| formula | space group | functional | result |
|---|---|---|---|
| V3MoRh4 | #139 | ML-r²SCAN | electronic DOS at the Fermi energy 0.77 per eV per atom |
| La6Ge2SiTe3 | #12 | ML-r2SCAN+rVV10 | Poisson's ratio (μ) 0.256 |